ML estimates for possibly hypothetical materials (not first-principles results)

Calculations on monoclinic Ni2Co3V6Sr4O25 (P2_1/c) (300 K) with ML-r²SCAN+U yield a median τ of heat-carrying phonons of 7 ps.

With ML-r2SCAN, we obtain for rhombohedral Nb3Al3P2 (R32) a hyperbolic window width of 0.00 eV.

Calculations on tetragonal TiAu4S4 (I-42m) with ML-r2SCAN yield a second-order elastic constant C66 of 21 GPa.

With ML-r2SCAN, we obtain for orthorhombic Tl3Sr15Rb2I2Cl3 (Pmn2_1) a reflectance at the dip minimum of 34 %.

Calculations on LaBiScO2 (Cmcm) with ML-r2SCAN yield a cohesive energy of the solid of 6.0 eV atom⁻¹.

With ML-r²SCAN+U+rVV10, we obtain for trigonal RuPbTlCl6 (P312) a mh* (ab plane) of 4 m_0.

With ML-r²SCAN+rVV10 shifted to the HSE06 gap, we obtain for monoclinic VOI3 (Pm) a real refractive index (589 nm) of 2.8.

Calculations on a substitutional La impurity at the Ca site in monoclinic CaMgSi2O6 (calcium magnesium metasilicate) (C2/c) (growth conditions giving the lowest defect formation energy) with ML-r²SCAN with HSE06 band edges (remark: further charges may be stable) yield a formation energy E_f of the defect with charge +1 for a Fermi level at the top of the valence band of -4.0 eV.

Calculations on rhombohedral SnWBiNaO6 (R3m) with ML-DD-r²SCANH with spin-orbit coupling yield a DD-r2SCANH minimum direct gap minus fundamental gap of 0.17 eV.

With ML-HSE06, we obtain for Al3Ga3Rh10O24 (P1) an electronic polarizability volume of 56 Å³ per formula unit.

With ML-r2SCAN, we obtain for hexagonal IrV2C (P6_3/mmc) a modulus of elasticity in tension of 395 GPa.

Calculations on SrCu2(SeO3)2Br2 (Cmcm) with ML-r2SCAN yield an electron density-of-states effective mass of 5 m_0.

Calculations on monoclinic YF2 (yttrium difluoride) (C2/m) with ML-r²SCAN+rVV10 yield a volume per atom of 16 A^3/atom.

With ML-r2SCAN, we obtain for rhombohedral GeMg2Bi9 (R-3m) an absorptive part of the interband relative permittivity at 0.5 eV of 120.

Calculations on Zn5Te4S (P3m1) with ML-HSE06 yield an estimated direct gap Eg^dir of 1.2 eV.

With ML-r2SCAN, we obtain for tetragonal Y2WCBi (P4/mmm) an absorptive part of the interband relative permittivity at 0.5 eV of 24.